# Neural-network predictions for real and hypothetical materials

Within ML-r2SCAN+U, Tl8Cr7O28(SO4) (I222) is found to have a bulk modulus of 52 GPa.

Within ML-r2SCAN+rVV10, Cu4Ag2Te3Se6S3 (P21) is found to have an electron effective mass of 0.7 electron masses.